Machine-learning estimates, not calculations

ML-predicted HSE06 run on 4H-SiC, first-neighbour pair formed by a single Co atom replacing C and the N-on-C substitution finished: fixed-charge binding energy for Co_C(0) + N_C(+1) → Co_C–N_C(+1) = 0.29 eV
ML-estimated HSE06 run on HfO2 [Pca21], Al on Hf's site next to interstitial N finished: binding energy for Al_Hf(0) + N_i(+3) → Al_Hf–N_i(+3) = 2.32 eV
ML-estimated HSE06 run on corundum (Al2O3), interstitial C next to interstitial F finished: binding energy of the complex formed via C_i(0) + F_i(-1) → C_i–F_i(-1) = 0.88 eV